# Output of a DFT surrogate for real and hypothetical materials

1L bismuth telluride in contact with tungsten disilicide (110) by ML-r2SCAN+rVV10 -> unrelaxed work of separation 1.29 J/m²
amorphous 49.2GeO2·41.5BaO·9.3La2O3 by ML-r2SCAN+rVV10 (remark: a learned potential made the glass) -> formation energy -2.69 eV/atom